According to ML-PBEsol, Y5AgSe4 (space group C2/m) has a heat of formation of -1.5 eV/atom. At the ML-r2SCAN+rVV10 level, LiInSnO$_4$ (space group P4$_1$22) shows a heat of formation of -2.0 eV/atom. At the ML-r2SCAN level, PtAl$_4$Sn$_5$ (space group C2/m) shows a heat of formation of -0.1 eV/atom. At the ML-r2SCAN+rVV10 level, Fe$_2$Ag$_{10}$RuS$_{11}$ (space group P$\bar{4}$m2) shows a heat of formation of -0.2 eV/atom.